Estimated by a model fitted to DFT

estimated r2SCAN predicts that vacancy-mediated Mn_C (V_C partner) in charge state -1 in SiC (space group P63mc) (4H) has a migration barrier of 4.12 eV.

ML-predicted r2SCAN predicts that the W_Cd-V_Cd pair in the -2 charge state in zinc-blende CdTe has an energy barrier for diffusion (excluding formation) of 1.59 eV.

ML-r2SCAN predicts that mobile interstitial Al in the -1 charge state in zinc-blende ZnSe has a rate-limiting migration barrier of 0.98 eV.

ML-predicted r2SCAN gives Ru atom at an interstitial site with charge +2 in Si (diamond-cubic) a hopping barrier for long-range diffusion of 1.24 eV.